Surrogate-model predictions

When CuAu-I-type MnPt(110) with an orthorhombic PtGe(001) overlayer is calculated with surrogate r2SCAN+rVV10, the work of separation per unit area is 2.8 J m-2.
When hexagonal Al₅C₃N(0001) with a cubic PbS(110) overlayer is calculated with surrogate r2SCAN+rVV10, the work of separation per unit area is 0.7 J m-2.